According to ML-HSE06 + spin-orbit coupling, the Al0.1875Ga0.8125As0.25P0.75–MgS0.4375Se0.5625 heterointerface, strained to GaAs (001) (remark: this method failed a lab check) has an electron barrier from the first layer into the second of 0.24 eV.

According to ML-HSE06 + spin-orbit coupling, AlAs0.375Sb0.625/AlSb on In0.9375Al0.0625P(001) (remark: this method failed a lab check) has an electron barrier from the first layer into the second of -0.04 eV.

At the ML-HSE06 + spin-orbit coupling level, the AlP0.0625Sb0.9375–GaSb heterointerface, strained to GaSb (110) (remark: this method failed a lab check) shows an electron barrier from the first layer into the second of -0.40 eV.

According to ML-HSE06 + spin-orbit coupling, the Zn0.4375Cd0.5625Se–AlAs0.8125P0.1875 heterointerface, strained to Zn0.625Cd0.375Se (001) (remark: this method failed a lab check) has an electron barrier from the first layer into the second of 0.48 eV.

At the ML-HSE06 + spin-orbit coupling level, the GaAs0.875P0.125–Al0.0625Ga0.9375As heterointerface, strained to GaAs (001) (remark: this method failed a lab check) shows an electron barrier from the first layer into the second of -0.04 eV.

According to ML-HSE06 + spin-orbit coupling, the In0.0625Al0.5625Ga0.375N–AlN heterointerface, strained to GaN (0001) (remark: this method failed a lab check) has an electron barrier from the first layer into the second of 0.95 eV.

According to ML-HSE06 + spin-orbit coupling, the AlAs–In0.25Al0.75As heterointerface, strained to Al0.75Ga0.25As (110) (remark: this method failed a lab check) has an electron barrier from the first layer into the second of -0.01 eV.

At the ML-HSE06 + spin-orbit coupling level, In0.3125Al0.6875N/In0.3125Al0.1875Ga0.5N on GaN(0001) (remark: this method failed a lab check) shows an electron barrier from the first layer into the second of -0.42 eV.